Approximate values: calculated results with some random noise added.

The approximate DFT (r2SCAN) functional places the (4+/2+) level relative to the valence band maximum for an oxygen monovacancy next to an oxygen monovacancy in N2OSi2 (Cmc21) (remark: v_O–v_O(+4) may not be converged) at -0.1 eV.
The (0/2-) level relative to the valence band maximum obtained with approximate PBE0 for substitutional nitrogen on the oxygen site next to an interstitial hydrogen atom in hafnon (HfO4Si) (remark: N_O–H_i(-2) is lower with its parts further apart) is 6.54 eV.
If approximate PBE0 is used for substitutional germanium on the lanthanum site next to substitutional silicon on the lanthanum site in hexagonal La2O3 (P-3m1), the resulting (2+/0) level relative to the valence band maximum is 3.3 eV.
The table lists the approximate PBE0 (0/2-) level relative to the valence band maximum for Al on Si's site next to P on Si's site in Si2N2O (Cmc21) as 5.80 eV.
Note on substitutional lanthanum on the zirconium site in ordered Hf0.5Zr0.5O2 (Pc, an ordered alloy): (0/-) level relative to the valence band maximum with approximate hybrid DFT (HSE06) is about 0.8 eV.
